| formula | space group | theory | root mean square (RMS) electron velocity on the Fermi surface [×10⁵ m/s] |
|---|---|---|---|
| Sn5Ga4 | C2/m | ML-r²SCAN | 9.6 |